Estimated by a model fitted to DFT

cubic BaNbO$_3$(100)/cubic K$_2$SiF$_6$(110) / estimated r2SCAN+rVV10 (remark: this method failed a lab check: work of separation) / work of separation: 0.58 J/m^2
tetragonal TaO$_2$(100)/cubic SnTe(100) / estimated r2SCAN+rVV10 (remark: this method failed a lab check: work of separation) / work of separation: 0.41 J/m^2
tetragonal TaO$_2$(110)/β′-NbRu(110) / estimated r2SCAN+rVV10 / work of separation: 2.82 J/m^2
film of Ni(111) on LaGaO$_3$(120) / estimated r2SCAN+rVV10 (remark: this method failed a lab check: a work of adhesion's change between two substrates) / work of separation: 1.54 J/m^2
cubic RuAl(110)/hexagonal Ta$_2$AlC(0001) / estimated r2SCAN+rVV10 / work of separation: 5.57 J/m^2
cubic ZrN(100)/cubic SrHg(100) / estimated r2SCAN+rVV10 / work of separation: 1.39 J/m^2
cubic PmPo(100)/tetragonal WSi$_2$(001) / estimated r2SCAN+rVV10 / work of separation: 2.08 J/m^2
tetragonal MoO$_2$(101)/hexagonal AlN(11$\bar{2}$0) / estimated r2SCAN+rVV10 (remark: this method failed a lab check: work of separation) / work of separation: 3.27 J/m^2
L12 VIr$_3$(110)/pyrochlore La$_2$Zr$_2$O$_7$(110) / estimated r2SCAN+rVV10 (remark: this method failed a lab check: work of separation) / work of separation: 1.71 J/m^2
hexagonal Ti$_5$Si$_3$(10$\bar{1}$0)/rhombohedral LiPb(01$\bar{1}$2) / estimated r2SCAN+rVV10 / work of separation: 1.94 J/m^2
fcc Cu(100)/orthorhombic ZrSi(010) / estimated r2SCAN+rVV10 / work of separation: 2.93 J/m^2
hcp Er(0001)/hexagonal ZrB$_2$(0001) / estimated r2SCAN+rVV10 / work of separation: 4.78 J/m^2
Pt(001) on ThO2(111) (fluorite structure) / estimated r2SCAN+rVV10 (remark: this method failed a lab check: a work of adhesion's change between two substrates) / work of separation: 1.49 J/m^2
Fd-3m LiZn(100) on Fm-3m TaC(100) / estimated r2SCAN+rVV10 / work of separation: 2.22 J/m^2
Cmcm YGe(001) on Fm-3m HgPo(100) / estimated r2SCAN+rVV10 / work of separation: 1.46 J/m^2
Pm-3m Sr3SnO(100) on P63/mmc Ti2AlN(0001) / estimated r2SCAN+rVV10 / work of separation: 2.14 J/m^2
tetragonal TaTe$_4$(110)/cubic Ir(110) / estimated r2SCAN+rVV10 / work of separation: 2.25 J/m^2
Pm-3m TiTc(110) on Im-3m Mo(111) / estimated r2SCAN+rVV10 / work of separation: 4.58 J/m^2
P4/mmm TiAl(001) on I4/mmm BaO2(001) / estimated r2SCAN+rVV10 (remark: this method failed a lab check: work of separation) / work of separation: 6.56 J/m^2
fcc Co(110)/bcc W(100) / estimated r2SCAN+rVV10 / work of separation: 4.62 J/m^2
P63/mmc Zn(0001) on P-4m2 AlInP2(100) [zincblende (110)] / estimated r2SCAN+rVV10 (remark: this method failed a lab check: work of separation) / work of separation: 0.8 J/m^2
Cmcm Hf3AlN(001) on Pnnm PtO2(010) / estimated r2SCAN+rVV10 (remark: this method failed a lab check: work of separation) / work of separation: 6.6 J/m^2
P4/nmm TaMoN(001) on Pm-3m SrTl(100) / estimated r2SCAN+rVV10 / work of separation: 1.25 J/m^2
Fdd2 Ba3P4(110) on Fm-3m Li2O(111) / estimated r2SCAN+rVV10 / work of separation: 0.32 J/m^2